Machine-learning estimates, not calculations

We ran estimated r2SCAN+rVV10 on rhombohedral Zr$_{3}$O(11$\bar{2}$3)/cubic GaAs(110) (remark: this method failed a lab check: work of separation) and found that its W$_{sep}$ is 2.41 J/m2. We ran estimated r2SCAN+rVV10 on P6/mmm NdGa2(0001) on Fddd TiSi2(001) and found that its W$_{sep}$ is 2.77 J/m2. We ran estimated r2SCAN+rVV10 on P6/mmm NbAu2(10-10) on P4/mmm BaNb7O9(001) and found that its W$_{sep}$ is 2.41 J/m2. We ran estimated r2SCAN+rVV10 on cubic ErMg(111)/cubic Cu(111) and found that its W$_{sep}$ is 2.8 J/m2. When orthorhombic Ir$_{2}$Si(001)/hexagonal NbSi$_{2}$(10$\bar{1}$1) is calculated with estimated r2SCAN+rVV10, the W$_{sep}$ is 4.02 J/m2. When tetragonal Cu$_{2}$ZnSnS$_{4}$(100)/orthorhombic Cs$_{2}$S$_{3}$(010) is calculated with estimated r2SCAN+rVV10, the W$_{sep}$ is 0.28 J/m2. When cubic Au(111)/hexagonal Er(0001) is calculated with estimated r2SCAN+rVV10, the W$_{sep}$ is 3.66 J/m2. When cubic HoHg(100)/orthorhombic Y$_{3}$TaO$_{7}$(010) is calculated with estimated r2SCAN+rVV10 (remark: this method failed a lab check: work of separation), the W$_{sep}$ is 1.91 J/m2. We ran estimated r2SCAN+rVV10 on rhombohedral Bi(0001)/orthorhombic Ru$_{2}$Si(001) and found that its W$_{sep}$ is 1.78 J/m2. We ran estimated r2SCAN+rVV10 on tetragonal Cr$_{5}$B$_{3}$(112)/orthorhombic TaIrTe$_{4}$(001) and found that its W$_{sep}$ is 2.07 J/m2. We ran estimated r2SCAN+rVV10 on trigonal SiTe$_{2}$(01$\bar{1}$1)/cubic Nb(110) and found that its W$_{sep}$ is 2.95 J/m2. When orthorhombic Pt$_{2}$Ge$_{3}$(001)/tetragonal Nb$_{4}$O$_{5}$(101) is calculated with estimated r2SCAN+rVV10, the W$_{sep}$ is 2.09 J/m2. We ran estimated r2SCAN+rVV10 on orthorhombic TiGe$_{2}$(010)/tetragonal IrO$_{2}$(100) and found that its W$_{sep}$ is 3.81 J/m2. When cubic Cs(110)/cubic PbSe(100) is calculated with estimated r2SCAN+rVV10 (remark: this method failed a lab check: work of separation), the W$_{sep}$ is 0.47 J/m2. We ran estimated r2SCAN+rVV10 on F-43m GaAs(110) on P4mm BaTiO3(100) and found that its W$_{sep}$ is 0.54 J/m2. When tetragonal Ti$_{4}$O$_{5}$(100)/cubic Co$_{2}$MnSn(100) is calculated with estimated r2SCAN+rVV10, the W$_{sep}$ is 3.61 J/m2. We ran estimated r2SCAN+rVV10 on cubic RuAl(111)/hexagonal ZnS(0001)A (remark: this method failed a lab check: work of separation) and found that its W$_{sep}$ is 2.24 J/m2. When R-3m Ti5Al2C3(0001) on P63/mcm Hf5Ge3(0001) is calculated with estimated r2SCAN+rVV10, the W$_{sep}$ is 3.88 J/m2. When cubic HoRh(100)/tetragonal Nb$_{3}$B$_{2}$(111) is calculated with estimated r2SCAN+rVV10, the W$_{sep}$ is 4.69 J/m2. We ran estimated r2SCAN+rVV10 on tetragonal TeO$_{2}$(100)/orthorhombic InSbS$_{3}$(001) and found that its W$_{sep}$ is 0.19 J/m2. When P4/mmm TaRu(101) on Pbca ZnAs(010) is calculated with estimated r2SCAN+rVV10 (remark: this method failed a lab check: work of separation), the W$_{sep}$ is 2.58 J/m2. When hexagonal SrPd$_{5}$(0001)/cubic InSb(100) is calculated with estimated r2SCAN+rVV10 (remark: this method failed a lab check: work of separation), the W$_{sep}$ is 2.69 J/m2. When P63/mmc PtSn(10-11) on F-43m CdSe(100) is calculated with estimated r2SCAN+rVV10 (remark: this method failed a lab check: work of separation), the W$_{sep}$ is 1.23 J/m2. We ran estimated r2SCAN+rVV10 on rhombohedral Sb$_{2}$Te$_{3}$(0001)/trigonal Er$_{2}$O$_{2}$Se(0001) and found that its W$_{sep}$ is 0.3 J/m2.